Neural-network predictions for materials that may not exist (not calculations)

Formula; Space group; Functional; Constant-volume specific heat (Cv, 298 K) [kJ/(kg K)]
InGa2N3; P63mc; ML-DFT-r2SCAN; 0.371